Estimated by a model fitted to DFT

With ML-HSE06, we obtain for a single Ca atom replacing Hf with Al substituting for Hf as its nearest neighbour in ferroelectric orthorhombic HfO2 (remark: shallow levels aren't counted) a 0/-1 charge-state transition energy above the VBM of 1.01 eV.